Task: estimate the ML-HSE06 with spin–orbit coupling result for In0.25Al0.6875Ga0.0625N/In0.25Al0.75N on Mg0.1875Zn0.8125O(0001) (remark: this method failed a lab check).
Answer: electron barrier from the first layer into the second 0.04 eV

Task: estimate the ML-optB86b-vdW result for KNaCaNbAs3 (Pnma).
Answer: estimated band gap 0.65 eV